- Mg7CaPt2O12 (space group R32, No. 155): ML-hybrid DFT (HSE06) electronic part of the relative permittivity (ε_el) 3.81
- strontium selenite (space group P2_1/m, No. 11): ML-HSE06 with spin-orbit coupling where it matters, over all directions electron band mass 1.22 m_0
- a-SiO2/a-HfO2 interface with Nb–Tl oxide interlayer (cation ratio 50:50): ML-DFT (r2SCAN) (remark: a learned potential made the glass; this method failed a lab check; the HfO2 is largely crystalline) Vth change -0.640 V
- Ti5W3O19 (space group Cmc2_1, No. 36): ML-DFT (r2SCAN) estimated bandgap 2.13 eV
- CaZn3Fe8Pd4O24 (space group P2, No. 3), at T = 300 K: ML-DFT (r2SCAN) monoisotopic lattice thermal conductivity 7.8 W/mK
- Sc2TiS5 (space group C2/m), (20-3) surface: ML-DFT (r2SCAN) valence band maximum below the vacuum level 6.31 eV
- amorphous Se-As-Ge (27 at.% As and 8 at.% Ge, balance Se): ML-r2SCAN with HSE06's shift (remark: a learned potential made the glass; this method failed a lab check) estimated Tauc-plot optical bandgap 1.67 eV
- Pb2TiO6 (space group P4_2/mnm, No. 136): ML-DFT (r2SCAN) isotopically pure average lattice thermal conductivity at room temperature (r2SCAN, BTE) 8.1 W/mK
- C13H20O2 (space group Cc), (021) surface, from the bulk band edges: ML-hybrid DFT (HSE06) valence band maximum below the vacuum level 5.82 eV
- Fm-3m NaCl(100) on Pnma BaI2(001): ML-r2SCAN+rVV10 (remark: this method failed a lab check) ideal work of separation (W_sep) 0.25 J m⁻²
- Cs2SrCa2CdHgF12 (space group Fm-3m): ML-hybrid DFT (HSE06) estimated bandgap 5.55 eV
- Hf3Mn5InO17 (space group Pbam, No. 55): ML-hybrid DFT (HSE06) electronic part of the relative permittivity (ε_el) 5.91
- Ge3Se2O4 (space group P-6m2, No. 187): ML-r2SCAN and r2SCAN+rVV10 static dielectric constant ε_0 7.1
- YAg4Al2 (space group I4/mmm, No. 139): ML-r2SCAN+rVV10 shear modulus of elasticity 37.6 GPa
- magnesium orthostannate (space group Pnma, No. 62), cobalt incorporated on the magnesium sublattice (CoMg): ML-hybrid DFT (HSE06) (remark: further charges may be stable) (0/−) acceptor level above the valence band 4.28 eV
- Pd (110)–1L-antimonene interface: ML-r2SCAN+rVV10 unrelaxed work of separation W_sep 3.13 J m⁻²
- V2CS (space group P6_3/mmc, No. 194): ML-DFT (r2SCAN) shear modulus of elasticity 117 GPa
- K2YNb5O15 (space group Cmmm): ML-DFT-PBEsol estimated bandgap 1.68 eV
- Cr2Ga4Te6S3 (space group Pnma): ML-r2SCAN+rVV10 estimated bandgap 0.69 eV
- amorphous Ga0.6Al0.4O1.5 on 4H-SiC: ML-r2SCAN with hybrid band edges (remark: a learned potential made the glass; this method failed a lab check) ΔE_c (insulator relative to the semiconductor) -0.46 eV
- Ga2O3 (space group Pnma), (001) surface: ML-DFT (r2SCAN) valence band maximum below the vacuum level 7.49 eV
- Re (0001) on GaN (10−10) (wurtzite type): ML-r2SCAN+rVV10 (remark: this method failed a lab check) separation work 2.47 J m⁻²
- Hg0.3125Zn0.6875S/Si0.5Ge0.5 on Si(110): ML-HSE06+SOC (remark: this method failed a lab check) ΔE_c (second layer relative to the first layer) 0.31 eV
- VNiTe5 homobilayer: ML-r2SCAN+rVV10 (remark: this method failed a lab check) work of adhesion (W_ad) 0.374 J m⁻²
- Sr3Nb4O8Te (space group P2_1/m, No. 11): ML-hybrid DFT (HSE06) estimated bandgap 1.71 eV
- PtGeSe4 (space group Cmmm, No. 65), (110) facet: ML-DFT (r2SCAN) γ_surf 0.19 J m⁻²
- a-Ir2Tm2O7/GaN gate stack: ML-r2SCAN with hybrid band edges (remark: a learned potential made the glass; this method failed a lab check; 4f levels left out) ΔE_c (insulator relative to the semiconductor) 0.99 eV
- MnAlGeO5 (space group Pnnm, No. 58), (110) facet: ML-DFT (r2SCAN) γ_surf 0.87 J m⁻²
- BaZnTi2N4 (space group Ama2, No. 40): ML-DFT (r2SCAN) ΔH_f -1.28 eV atom⁻¹
- CoNi4Sb4Te (space group Cmcm, No. 63): ML-vdW-DF-cx estimated bandgap 0.00 eV
- SrCaAg6B4 (space group Pc, No. 7): ML-DFT (r2SCAN) shear modulus of elasticity 35.0 GPa
- a-ScO0.91N0.39/Si gate stack: ML-r2SCAN with hybrid band edges (remark: a learned potential made the glass; this method failed a lab check) ΔE_c (insulator relative to the semiconductor) 1.10 eV